{"compound": "BaCuTeF", "space_group": "P4/nmm", "system": "Te on F's site", "method": "ML-r2SCAN with HSE06 band edges", "remark": "further charges may be stable", "E(0/-) - E_VBM [eV]": 0.27}
{"compound": "LiAlO2", "space_group": "I-42d", "system": "interstitial O", "method": "ML-r2SCAN with HSE06 band edges", "remark": "further charges may be stable", "E(+/0) - E_VBM [eV]": 0.99}
{"compound": "AgVS2O8", "space_group": "R-3, rhombohedral", "method": "ML-hybrid DFT (HSE06)", "high-frequency dielectric constant ε_∞": 3.11}
{"compound": "RuAl(110)/SrMoO4(112) stack", "method": "ML-r2SCAN+rVV10 with HSE06 band edges", "Schottky barrier height for electrons [eV]": 0.99}
{"compound": "Nb2RuO6", "space_group": "P212121, orthorhombic", "system": "ruthenium interstitial", "method": "ML-r2SCAN with HSE06 band edges", "remark": "further charges may be stable", "E(0/-) - E_VBM [eV]": 1.41}
{"compound": "Ag3MgSr2", "space_group": "Fmmm, orthorhombic", "method": "ML-hybrid DFT (HSE06)", "predicted band gap E_g [eV]": 0.00}
{"compound": "CaCoGe", "space_group": "Pnma", "method": "ML-DFT (r2SCAN)", "modulus of rigidity (G) [GPa]": 44.7}
{"compound": "PbSrF6", "space_group": "P42/mbc, tetragonal", "method": "ML-DFT (r2SCAN)", "modulus of rigidity (G) [GPa]": 19.0}